Rough figures, taken from calculations and perturbed at random.

In the approximate r2SCAN description of Si migration by the interstitial mechanism in BN (F-43m, zinc-blende, charge +2), the migration barrier (in all three dimensions) is about 4.5 eV.
Approximate r2SCAN | C migration by the interstitial mechanism in WSe2 (P63/mmc, bulk 2H, charge 0) | migration barrier (within the (0 0 1) plane) | 1.87 eV
In this work, the migration barrier (along [0 0 1]) for Ag migration by the interstitial mechanism in TiO2 (P42/mnm, rutile, charge +2, unpaired electrons: 1) (remark: The test that the top is a first-order saddle didn't settle) at the approximate r2SCAN level is about 0.73 eV.
Note that the approximate HSE06 migration barrier (in all three dimensions) for diffusion of interstitial beryllium in rock-salt MgO (doubly positive) is about 2.29 eV.
Estimated migration barrier (within the (0 0 1) plane) for Hf migration by the interstitial mechanism in BeO (P63mc, wurtzite, charge +2) (approximate r2SCAN): 1.89 eV.
Within the approximate HSE06 approximation, the migration barrier (in all three dimensions) for Br migration by the interstitial mechanism in SiGe (F-43m, ordered zinc-blende, charge +1) (remark: At the highest saddle the closed shell isn't the lowest electronic state) takes the value 1.8 eV.
For diffusion of interstitial nitrogen in tetragonal ZrO2 (triply positive) (remark: The lowest form's or the saddle's largest moves, in the smaller cell and then in HSE06, add up to over 0.8 Å, so HSE06's value is less sure), the migration barrier (in all three dimensions) expected from approximate HSE06 is about 1.0 eV.
The approximate r2SCAN value of the migration barrier (in all three dimensions) for diffusion of interstitial titanium in bixbyite Sc2O3 (net charge +4) (remark: r2SCAN's barrier changed by -0.44 eV from the smaller supercell to the larger, so it may not be converged in the cell's size; In r2SCAN a form with the displaced host atom further from the guest, or the host further rearranged, lies up to 0.1 eV below the lowest compact form) is about 1.49 eV.
Approximate r2SCAN predicts the migration barrier (in all three dimensions) for diffusion of interstitial silicon in tetragonal SrTiO3 (net charge +4) to be 1.72 eV.
Approximate HSE06 | diffusion of interstitial calcium in rhombohedral YOF (doubly positive) (remark: In r2SCAN the search met a form with two or more host atoms on other elements' sites, 2.2 eV under the path's top) | migration barrier (in all three dimensions) | 3.9 eV
Property: migration barrier (in all three dimensions); system: the oxygen–vacancy pair moving on the fluorine sublattice in fluorite-type CaF2 (net charge 0); approximate HSE06 value: 0.81 eV.
